P-6c2 BaTiSi3O9(0001) on P63/mmc Ru(10-11), fit 3 by ML-r²SCAN+rVV10 (remark: this method failed a lab check) => interface separation energy 2.16 J m-2